Approximate values: calculated results with some random noise added.

Entry for Mg in place of Ge or Si at the interface of Si on Si0.75Ge0.25(001) (1.66×10¹⁴ per cm²) (remark: the alloy is an ordered stand-in): approximate r2SCAN E(solute at interface) − E(solute in bulk Si0.75Ge0.25) = about -0.01 eV.
The value we adopt for the approximate r2SCAN interface segregation energy E_seg with respect to bulk Si of interstitial chlorine at the interface of Si0.5Ge0.5 grown on (110)-oriented silicon (0.6 x 10^14 cm^-2) (remark: the alloy is an ordered stand-in) is about -0.19 eV.
Approximate r2SCAN predicts the E(solute at interface) − E(solute in bulk Si0.5Ge0.5) for the Si0.5Ge0.5/Ge(001) heterojunction with an interfacial Ge or Si atom replaced by Mg (0.78 x 10^14 cm^-2) (remark: the alloy is an ordered stand-in) to be about -0.42 eV.
For the E(solute at interface) − E(solute in bulk AlAs) of C replacing As at the interface between AlAs and the GaAs(001) substrate (0.78 x 10^14 cm^-2), approximate r2SCAN yields about -0.13 eV.
Within the approximate r2SCAN approximation, the E(solute at interface) − E(solute in bulk GaN) for As replacing N at the interface between Al0.25Ga0.75N and the GaN(0001) substrate (2.85 x 10^14 cm^-2) takes the value -0.05 eV.
Approximate HSE06 predicts the E(solute at interface) − E(solute in bulk In0.5Ga0.5As) for Cu_i at the In0.5Ga0.5As/InP(001) heterointerface (1.43 x 10^14 cm^-2) to be about 0.1 eV.
In the approximate HSE06 description of indium substituted for aluminum or gallium at the interface between Al0.25Ga0.75As and the GaAs(001) substrate (1.56 x 10^14 cm^-2), the E(solute at interface) − E(solute in bulk GaAs) is about -0.02 eV.
The E(solute at interface) − E(solute in bulk In0.5Ga0.5P) for Be in place of Ga or In at the interface of In0.5Ga0.5P on GaAs(001) (0.78×10¹⁴ per cm²), according to approximate r2SCAN, is -0.17 eV.
Result for the Si/Si0.75Ge0.25(001) heterojunction with Na incorporated interstitially at the interface (1.66 x 10^14 cm^-2) (remark: the alloy is an ordered stand-in), approximate HSE06 level, interface segregation energy E_seg with respect to bulk Si: -0.1 eV.
For In substituting for Ge or Si at the Si0.75Ge0.25/Si(110) heterointerface (1.19 x 10^14 cm^-2) (remark: the alloy is an ordered stand-in), the interface segregation energy E_seg with respect to bulk Si expected from approximate HSE06 is about -0.1 eV.
The short answer is that the approximate r2SCAN E(solute at interface) − E(solute in bulk In0.5Al0.5As) for C in place of As at the interface of In0.5Al0.5As on In0.5Ga0.5As(001) (1.44×10¹⁴ per cm²) is -0.07 eV.
The approximate r2SCAN prediction for the interface segregation energy E_seg with respect to bulk Si of interstitial hydrogen at the interface of Si0.75Ge0.25 grown on (110)-oriented silicon (0.6 x 10^14 cm^-2) (remark: the alloy is an ordered stand-in) is about 0.02 eV.
When In in place of Ge or Si at the interface of Si0.75Ge0.25 on Si(110) (1.19×10¹⁴ per cm²) (remark: the alloy is an ordered stand-in) is treated with approximate r2SCAN, the interface segregation energy E_seg with respect to bulk Si is -0.16 eV.
Method: approximate r2SCAN; property: E(solute at interface) − E(solute in bulk Si0.75Ge0.25); structure: Te substituting for Ge or Si at the Si0.75Ge0.25/Si(001) heterointerface (1.69 x 10^14 cm^-2) (remark: the alloy is an ordered stand-in); value: about -0.07 eV.
Entry for In in place of Ge or Si at the interface of Ge on Si(001) (1.69×10¹⁴ per cm²): approximate HSE06 interface segregation energy E_seg with respect to bulk Ge = about 0.00 eV.
For the E(solute at interface) − E(solute in bulk In0.25Ga0.75As) for Se replacing As at the interface between In0.25Ga0.75As and the GaAs(001) substrate (1.56 x 10^14 cm^-2), the approximate r2SCAN value is about 0.05 eV.
